At the ML-r²SCAN level, the orthorhombic Mn2Ge(001) surface (Pnma, #62) shows a specific surface energy of 1.21 J m⁻².
According to ML-r²SCAN, the tetragonal Ta6SnW2C4N2(102) surface (P4/nmm, #129) has a specific surface energy of 2.05 J m⁻².
According to ML-r²SCAN, the orthorhombic FeCoZn(041) surface (Cmcm, #63) has a specific surface energy of 1.95 J m⁻².
At the ML-r²SCAN level, the cubic Cu3Pt(100) surface (Pm-3n, #223) shows a specific surface energy of 1.79 J m⁻².